Properties predicted by machine learning for materials that may not exist (not simulated directly)

BaNa4Sr7Tc4H24 [P-31m] | ML-DFT (r2SCAN) | shear modulus 28.2 GPa